Machine-learning estimates, not calculations

According to surrogate r²SCAN+rVV10, tetragonal PbTiO3(210) with a Co2MnGe(110) overlayer (remark: this method failed a lab check: work of separation) has a separation work of 1.67 J/m².

At the surrogate r²SCAN+rVV10 level, ε-GaSe(0001) with a CdF2(111) overlayer shows a separation work of 0.42 J/m².

According to surrogate r²SCAN+rVV10, Mo3Si(100) with a TbZn(100) overlayer has a separation work of 4.02 J/m².

According to surrogate r²SCAN+rVV10, Sr2NBr(0001) with a Fe3Al2Si3(001) overlayer has a separation work of 0.53 J/m².

At the surrogate r²SCAN+rVV10 level, LiPd(10-10) with a NiB(010) overlayer shows a separation work of 2.98 J/m².

At the surrogate r²SCAN+rVV10 level, SrGa4(112) with an YZn(111) overlayer shows a separation work of 1.91 J/m².

At the surrogate r²SCAN+rVV10 level, Pnma LaBO3(011) on Fd-3m MgAl2O4(111) shows a separation work of 2.87 J/m².

According to surrogate r²SCAN+rVV10, the cubic perovskite-structured SrMoO3(110)–Al3Sc(111) interface (remark: this method has passed no lab check, and failed one on pairs that react) has an ideal work of separation (W_sep) of 1.92 J/m².

At the surrogate r²SCAN+rVV10 level, I4/m Ti5Se4(110) on R-3c Al2O3(01-12) (remark: this method failed a lab check: work of separation) shows a separation work of 0.88 J/m².

At the surrogate r²SCAN+rVV10 level, Cr2O3(01-12) with a TaIr3(111) overlayer (remark: this method failed a lab check: work of separation) shows a separation work of 2.71 J/m².

At the surrogate r²SCAN+rVV10 level, P-3m1 PtSe2(0001) on R3m NiS(11-20) shows a separation work of 0.4 J/m².

According to surrogate r²SCAN+rVV10, Fm-3m Pt(100) on P4/mmm FePt(101) has a separation work of 4.15 J/m².

At the surrogate r²SCAN+rVV10 level, Pd2B(101) with an Ag(100) overlayer shows a separation work of 2.42 J/m².

According to surrogate r²SCAN+rVV10, Co2Al9(101) with a NbB2(0001) overlayer has a separation work of 4.49 J/m².

At the surrogate r²SCAN+rVV10 level, AuSn(0001) with a ZrNi3(0001) overlayer shows a separation work of 2.85 J/m².

At the surrogate r²SCAN+rVV10 level, P21/m Ta2Se3(10-1) on P4132 Nb3Al2C(110) shows a separation work of 1.58 J/m².

At the surrogate r²SCAN+rVV10 level, PbTe(110) with a TaSi2(10-10) overlayer (remark: this method failed a lab check: work of separation) shows a separation work of 1.59 J/m².

At the surrogate r²SCAN+rVV10 level, ZnGa2O4(110) with a PtGe2(110) overlayer (remark: this method failed a lab check: work of separation) shows a separation work of 1.43 J/m².

At the surrogate r²SCAN+rVV10 level, TiAl(101) on C(001) (diamond structure) (remark: this method failed its lab check) shows an ideal work of separation (W_sep) of 3.94 J/m².

According to surrogate r²SCAN+rVV10, Fm-3m VH2(111) on P-3m1 Ta2C(0001) has a separation work of 5.02 J/m².

At the surrogate r²SCAN+rVV10 level, Zr9S2(001) with a Mo5Si3(100) overlayer shows a separation work of 4.06 J/m².

According to surrogate r²SCAN+rVV10, P-421c Pd4S(001) on R-3c GaF3(10-14) (remark: this method failed a lab check: work of separation) has a separation work of 0.81 J/m².

At the surrogate r²SCAN+rVV10 level, AgCuS(010) with an Y3Ge5(011) overlayer (remark: this method failed a lab check: work of separation) shows a separation work of 1.38 J/m².

At the surrogate r²SCAN+rVV10 level, Rb2O(110) with a ZrTe3(001) overlayer (remark: this method failed a lab check: work of separation) shows a separation work of 0.61 J/m².